# Approximate values from a learned model for real and hypothetical materials (not first-principles results)

ML-r2SCAN+rVV10 with HSE06 band edges run on P4/mmm FePt(001) on Fm-3m Li2Te(111) (remark: this method failed a lab check) finished: electron barrier height = 1.11 eV
ML-r2SCAN+rVV10 with HSE06 band edges run on monolayer ZrS3 on Ti(0001) (remark: this method failed a lab check) finished: electron barrier height = 0.06 eV
ML-DFT-r2SCAN run on Ge₂Nd₂O₇ [P1̄, No. 2] finished: m_h = 10.7 m₀
ML-r2SCAN+rVV10 run on GeHgLiSe₄Y [R3, No. 146], (0001) slab, from the bulk band edges finished: IP = 5.56 eV
ML-DFT-r2SCAN run on Ge₄IrK₃Sc₂ [P4̄m2, No. 115] finished: formation energy = -0.38 eV per atom
ML-DFT-r2SCAN run on TiPt3 on ZnO(0001) finished: interfacial energy per unit area (γ_int) = 0.05 J m-2
ML-optB86b-vdW run on Hg₂Pd₅ [Pmmm, No. 47] finished: estimated E_gap = 0.00 eV
ML-DFT-r2SCAN run on TiOs–CdTe(110) interface finished: interfacial energy per unit area (γ_int) = 1.24 J m-2
ML-r2SCAN+rVV10 with HSE06 band edges run on chalcopyrite MgGeAs₂(001)/cubic AlP(100) heterojunction finished: VBO (MgGeAs₂ − AlP) = 0.87 eV
ML-r2SCAN+U run on CsO₈RhSe₂ [P1̄, No. 2] finished: electron effective mass m* = 2.32 m₀
an ML model of a dielectric-dependent hybrid with spin–orbit coupling run on Ba₀.₅Ca₀.₅Zr₀.₇₅Sn₀.₂₅O₃/BaTi₀.₇₅Ge₀.₂₅O₃ on YInO₃(001) (remark: this method failed a lab check) finished: VBO (Ba₀.₅Ca₀.₅Zr₀.₇₅Sn₀.₂₅O₃ − BaTi₀.₇₅Ge₀.₂₅O₃) = -0.82 eV
ML-r2SCAN+rVV10 run on Se₄SnZn₃ [Amm2, No. 38] finished: G = 21.9 GPa
ML-DFT-r2SCAN run on crystalline ZrMoC₂ on top of a-HfO₂, with 2 O/nm² at the interface (remark: a learned potential made the glass; this method failed a lab check) finished: EWF = 3.81 eV
ML-DFT-r2SCAN run on Nb₁₄Se₅ [Pnma, No. 62], pair of Nb_Se and Se_Nb antisite defects, charge: 0 finished: formation energy of a close antisite pair = 1.73 eV
ML-DFT-r2SCAN run on S₄Ti₂V [C2/m, No. 12] finished: G = 60 GPa
ML-r2SCAN+rVV10 run on In₂Pd₁₈PtTe₂₇ [C2/m, No. 12] finished: formation energy = -0.35 eV per atom
ML-r2SCAN+rVV10 with HSE06 band edges run on Ti(0001) on TiO2(110) (rutile structure) finished: electron barrier height = 0.26 eV
ML-DFT-r2SCAN run on Nb₃Pt–diamond(001) interface finished: interfacial energy per unit area (γ_int) = 3.75 J m-2
ML-r2SCAN+rVV10 with HSE06 band edges run on Ta(110) on CeO2(110) (fluorite structure) finished: electron barrier height = 0.51 eV
ML-DFT-r2SCAN run on Au₂Ba₅Ir [C2/c, No. 15] finished: plasma energy = 1.66 eV
ML-DFT-r2SCAN run on Y3SiTe6 [C2/m] finished: electronic dielectric permittivity ε_el (r2SCAN meta-GGA) = 8.2
ML-DFT-r2SCAN run on B₂Ga₉LaRh₅ [P3̄m1, No. 164], (0001) slab finished: surface energy σ = 1.22 J m-2
ML-DFT-r2SCAN run on Fr₃Ga₃H₁₄Na₂ [Fm3̄m, No. 225] finished: estimated E_gap = 4.45 eV
ML-DFT-r2SCAN run on InLa₃Sn [R3̄m, No. 166] finished: bulk modulus = 43.3 GPa
ML-DFT-r2SCAN run on TaTl on top of a-SiO₂ (remark: a learned potential made the glass) finished: unrelaxed work of adhesion = 0.17 J m-2
ML-r2SCAN+rVV10 run on AgTlY₂ [Fm3̄m, No. 225] finished: G = 30.4 GPa
ML-r2SCAN with HSE06 band edges run on La₄Rh₃–InGaAs₂(001) interface (remark: this method failed a lab check) finished: electron barrier height = -0.42 eV
ML-DFT-r2SCAN run on CuP₆Pt₈Y [P2₁/c, No. 14] finished: plasma energy = 2.89 eV
ML-r2SCAN+rVV10 with HSE06 band edges run on tetragonal LuPO₄(100)/cubic ZnS(110) heterojunction finished: VBO (LuPO₄ − ZnS) = -2.59 eV
an ML model of a dielectric-dependent hybrid with spin–orbit coupling run on Ba₀.₅Sr₀.₅HfO₃/Ba₀.₅Sr₀.₅ZrO₃ on BaZr₀.₅Sn₀.₅O₃(001) (remark: this method failed a lab check) finished: VBO (Ba₀.₅Sr₀.₅HfO₃ − Ba₀.₅Sr₀.₅ZrO₃) = -0.02 eV
ML-DFT-r2SCAN run on S₂Sb₂Se [Pnma, No. 62] finished: static ε_r = 103
ML-r2SCAN with hybrid band edges run on Ge with an a-Sn₀.₈B₀.₂O₁.₃₈N₀.₃₅ overlayer (remark: a learned potential made the glass; this method failed a lab check) finished: CBO (Sn₀.₈B₀.₂O₁.₃₈N₀.₃₅ minus Ge) = 0.34 eV